Machine-learning estimates, not calculations

{"formula": "zincblende ZnTe", "case": "interstitial Zr (Zr_i) diffusion, charge state +4", "xc": "estimated DFT (r2SCAN)", "migration barrier [eV]": 1.68}
{"formula": "baddeleyite-type HfO2", "case": "pair made of a Cu interstitial defect and an As-on-Hf substitution (Cu_i–As_Hf)", "xc": "estimated hybrid DFT (HSE06)", "binding energy (positive if they attract) (Fermi level at the host's own trapped hole's level) [eV]": -0.37}
{"formula": "HfZrO4", "sg": "Pc", "case": "Ge on Zr's site next to Ta on Zr's site, an ordered alloy", "xc": "ML-predicted hybrid DFT (HSE06)", "remark": "shallow levels aren't counted", "transition level above valence band (+1/-1) [eV]": 4.07}
{"formula": "zincblende Si0.5Ge0.5", "case": "pair made of a Ga-on-Si substitution and a Cr-on-Ge substitution (Ga_Si–Cr_Ge), modeled as an ordered alloy", "xc": "ML-hybrid DFT (HSE06)", "binding energy (positive if they attract) (between neutral defects) [eV]": 0.34}
{"formula": "β-Ga2O3", "case": "interstitial Co (Co_i) diffusion, charge state +2", "xc": "estimated DFT (r2SCAN)", "migration barrier [eV]": 0.33}
{"formula": "zincblende BAs", "case": "interstitial Ca (Ca_i) diffusion, charge state +2", "xc": "ML-predicted hybrid DFT (HSE06)", "migration barrier [eV]": 2.05}
{"formula": "m-ZrO2", "case": "pair made of a vanadium interstitial defect and a vacancy on the Zr sublattice", "xc": "estimated hybrid DFT (HSE06)", "binding energy (positive if they attract) (v_Zr(-4) + vanadium_i(+1) → v_Zr–vanadium_i(-3)) [eV]": 2.78}
{"formula": "bixbyite In2O3", "sg": "Ia-3", "case": "F on O's site next to Ga on O's site", "xc": "surrogate hybrid DFT (HSE06)", "binding energy (positive if they attract) (F_O(+1) + Ga_O(-1) → F_O–Ga_O(0)) [eV]": 0.75}
{"formula": "4H-SiC", "sg": "P63mc", "case": "Pt on C's site next to interstitial C", "xc": "estimated hybrid DFT (HSE06)", "binding energy (positive if they attract) (between neutral defects) [eV]": 2.58}
{"formula": "periclase (MgO)", "case": "pair made of a Ti-on-Mg substitution and a Hf-on-Mg substitution (Ti_Mg–Hf_Mg)", "xc": "ML-estimated hybrid DFT (HSE06)", "remark": "shallow levels aren't counted", "transition level below conduction band (+4/+3) [eV]": 4.41}
{"formula": "wurtzite BeO", "sg": "P6_3mc", "case": "pair made of a Fe interstitial defect and a Ca-on-Be substitution (Fe_i–Ca_Be)", "xc": "ML-hybrid DFT (HSE06)", "binding energy (positive if they attract) (Ca_Be(0) + Fe_i(0) → Ca_Be–Fe_i(0)) [eV]": 0.53}
{"formula": "rutile SnO2", "sg": "P4_2/mnm", "case": "pair made of a F-on-O substitution and a Ca-on-Sn substitution (F_O–Ca_Sn)", "xc": "estimated hybrid DFT (HSE06)", "remark": "shallow levels aren't counted", "transition level above valence band (+1/0) [eV]": 0.58}